ML estimates for real and hypothetical materials (not simulated directly):

ML-r²SCAN with HSE06's shift run on hafnium gallium silicon oxide glass (Ga/(Hf+Ga+Si) = 0.33, Si/(Hf+Ga+Si) = 0.19) (remark: a learned potential made the glass; this method failed a lab check) finished: predicted Tauc gap = 5.33 eV
ML-r²SCAN with HSE06's shift run on melt-quenched amorphous SiPLaOx (Si:P:La = 89:8:3) (remark: a learned potential made the glass; this method failed a lab check) finished: predicted Tauc gap = 7.22 eV
ML-r²SCAN with HSE06's shift run on amorphous In66Ti21Bi7W6 oxide (remark: a learned potential made the glass; this method failed a lab check) finished: predicted Tauc gap = 3.36 eV
ML-r²SCAN with HSE06's shift run on glassy Ni-Si-Ge-Ga (20 at.% Si, 16 at.% Ge and 13 at.% Ga, balance Ni) (remark: a learned potential made the glass; this method failed a lab check) finished: predicted Tauc gap = 2.68 eV
ML-r²SCAN with HSE06's shift run on hafnium boron oxide glass (Hf0.79B0.21O1.895) (remark: a learned potential made the glass; this method failed a lab check) finished: predicted Tauc gap = 5.59 eV
ML-r²SCAN with HSE06's shift run on Se-S-Ge-Te glass (31 at.% S, 20 at.% Ge and 7 at.% Te, balance Se) (remark: a learned potential made the glass; this method failed a lab check) finished: predicted Tauc gap = 1.73 eV
ML-r²SCAN with HSE06's shift run on Te-S-Ge glass (30 at.% S and 14 at.% Ge, balance Te) (remark: a learned potential made the glass; this method failed a lab check) finished: predicted Tauc gap = 0.77 eV
ML-r²SCAN with HSE06's shift run on silicon aluminum zinc oxide glass (Al/(Si+Al+Zn) = 0.24, Zn/(Si+Al+Zn) = 0.12) (remark: a learned potential made the glass; this method failed a lab check) finished: predicted Tauc gap = 5.52 eV